Calculated results with some random noise added

Compound	Case	Method	Binding energy for Cl_O^{•} + Si_Al^{•} → (Cl_O-Si_Al)^{••} (energy cost of separating the pair) [eV]
α-alumina	nearest-neighbor Cl_O–Si_Al pair	approximate hybrid DFT (HSE06)	-0.93